# Predictions of a model fitted to DFT (not first-principles results)

[ML-DFT-r2SCAN] Ru4Al3B2 in No. 123, (100) face: work function = 4.43 eV
[ML-DFT-r2SCAN] Tm3Pt2In9 in Immm, (103) surface: work function = 4.04 eV
[ML-DFT-r2SCAN] La2Mn5Si7Ir5Ru3 in No. 150, (20-21) face: work function = 4.04 eV
[ML-DFT-r2SCAN] MnPd in Pm-3m, (210) surface: work function = 4.18 eV
[ML-DFT-r2SCAN] Th2Ru6C5 in No. 127, (311) face: work function = 3.80 eV
[ML-DFT-r2SCAN] Nb5B6 in No. 65, (110) face: work function = 4.09 eV
[ML-DFT-r2SCAN] Hf2AgZn in No. 99, (110) face: work function = 4.26 eV
[ML-DFT-r2SCAN] La3NiN in No. 62, (001) face: work function = 2.33 eV
[ML-DFT-r2SCAN] Mn12Al3Sn2Ge3Au in No. 166, (10-14) face: work function = 4.15 eV
[ML-DFT-PBEsol] AsSn2 in Fddd, (001) surface: work function = 4.29 eV
[ML-DFT-r2SCAN] F2HfSn2Ag in P4/mmm, (111) surface: work function = 3.97 eV
[ML-DFT-PBEsol] SrCa2Al6 in No. 191, (0001) face: work function = 2.35 eV
[ML-DFT-r2SCAN] GaNiAl6 in No. 123, (102) face: work function = 4.23 eV
[ML-DFT-r2SCAN] Pd3Ta in No. 123, (001) face: work function = 4.40 eV
[ML-DFT-r2SCAN] UBa2Ge2 in No. 139, (103) face: work function = 2.53 eV
[ML-DFT-r2SCAN] cubic Laves phase NdIr2, (211) face: work function = 3.74 eV
[ML-r2SCAN+rVV10] HfZrP2 in P63mc, (10-10) surface: work function = 3.95 eV
[ML-DFT-r2SCAN] IrCuGa4 in I41/amd, (101) surface: work function = 4.37 eV
[ML-DFT-PBEsol] Nb3Mn in No. 71, (112) face: work function = 4.51 eV
[ML-DFT-r2SCAN] Pd2YIn in No. 194, (11-21) face: work function = 3.73 eV
[ML-DFT-r2SCAN] HgRe in No. 127, (100) face: work function = 4.41 eV
[ML-DFT-PBEsol] YSi5 in No. 143, (10-10) face: work function = 4.22 eV
[ML-r2SCAN+rVV10] CaCeHg2 in No. 225, (331) face: work function = 3.18 eV
[ML-DFT-r2SCAN] Rh3Co4Ge in P4/mmm, (001) surface: work function = 4.60 eV